Surrogate-model predictions for materials that may not exist (not calculations).

Q: What does ML-r²SCAN+rVV10 give for the (210) surface of SrMoO3 (Pm-3m)?
A: The work function is 2.87 eV.

Q: What does ML-DFT (r2SCAN) give for Nb3InS9 (P21, no. 4)?
A: The static dielectric constant is 13.1.

Task: estimate the ML-r²SCAN+U+rVV10 result for PtCuSbO6 (C2/c, no. 15).
Answer: predicted band gap 0.17 eV

Task: estimate the ML model of a dielectric-dependent hybrid+SOC result for β-Al0.75In0.5Ga0.75O3/β-In0.25Ga1.75O3 on β-AlGaO3(−201) (remark: this method failed a lab check).
Answer: hole barrier from the first layer into the second 0.17 eV

Task: estimate the ML-DFT (r2SCAN) result for C8HN4O2Rb (P21, no. 4).
Answer: static dielectric constant 4.79

Q: What does ML-DFT (r2SCAN) give for La2Sn5 on germanium(110)?
A: The interface energy is 0.27 J/m².

Task: estimate the ML-r²SCAN+U result for a (211) slab of magnesioferrite (magnesium ferrite) (from the bulk band edges).
Answer: ionization energy 6.36 eV

Q: What does ML-DFT (r2SCAN) give for one strontium and one tellurium atom with their lattice sites swapped in tristrontium tellurate (Sr3TeO6) (Pa-3, no. 205) (charge: 0)?
A: The energy to exchange two nearby atoms is 6.06 eV.

Q: What does ML-r²SCAN+rVV10 give for 1L-GeSe supported on hafnium(0001)?
A: The unrelaxed work of separation is 4.47 J/m².

Q: What does ML-r²SCAN+rVV10 give for RuYKH6(211) surface (F-43m, no. 216)?
A: The ionization energy is 3.89 eV.

Q: What does ML-HSE06+SOC give for the germanium/AlAsP (87.5% P) interface, strained to In0.25Ga0.75As (110) (remark: this method failed a lab check)?
A: The hole barrier from the first layer into the second is 1.45 eV.

Q: What does ML-DFT (r2SCAN) give for FeCoLi3S4 (Cm, no. 8) (at a temperature of 300 K)?
A: The isotopically pure lattice thermal conductivity is 6.0 W/(m K).

Task: estimate the ML-r²SCAN with HSE06 band edges result for an Al_Zn center in CZSiS (Cu2ZnSiS4) (I-42m, no. 121) (remark: further charges may be stable).
Answer: transition level above valence band (+1/0) 2.34 eV

Task: estimate the ML-DFT (r2SCAN) result for ScIn3La4 (Pmm2, no. 25).
Answer: plasma frequency 1.91 eV

Task: estimate the ML-r²SCAN+rVV10 result for a-Ti–Al–Nb–La–O (26.6 at.% Ti, 3 at.% Al, 2.7 at.% Nb, 1.3 at.% La and 66.4 at.% O) (remark: a learned potential made the glass).
Answer: formation energy -3.29 eV/atom

Task: estimate the ML-DFT (r2SCAN) result for RuNb7 (I4/mmm, no. 139).
Answer: shear modulus 56 GPa

Task: estimate the ML-DFT (r2SCAN) result for Ta4AgS8 (F-43m, no. 216).
Answer: predicted band gap 0.00 eV

Task: estimate the ML-r²SCAN+rVV10 result for HgTi2Cs2O6 (Fdd2, no. 43).
Answer: formation energy -2.44 eV/atom

Q: What does an ML model of a dielectric-dependent hybrid+SOC give for the strontium hafnate/La0.5Bi0.5ScO3 interface, strained to Ba0.5Pb0.5Sn0.5Ti0.5O3 (001) (remark: this method failed a lab check)?
A: The electron barrier from the first layer into the second is -1.29 eV.

Task: estimate the ML-r²SCAN+rVV10 result for CoSr2N(104) surface (P4/mmm, no. 123).
Answer: work function 2.75 eV

Task: estimate the ML-DFT (r2SCAN) result for a-SiO2/a-HfO2 (oxide layer: 75% Ag + 25% V) (remark: a learned potential made the glass; this method failed a lab check; the HfO2 is largely crystalline).
Answer: threshold shift -0.843 V

Task: estimate the ML-DFT (r2SCAN) result for Ga2Mg3 (P4/mbm, no. 127) (remark: without LO-TO splitting).
Answer: highest zone-center phonon frequency 273 cm-1

Q: What does ML-DFT (r2SCAN) give for Zn3Hf on an a-HfO2 substrate, interfacial oxygen 7 nm⁻² (remark: a learned potential made the glass)?
A: The unrelaxed work of separation is 3.87 J/m².

Task: estimate the ML-DFT (r2SCAN) result for Sr4V (I4/m, no. 87).
Answer: bulk modulus 15.2 GPa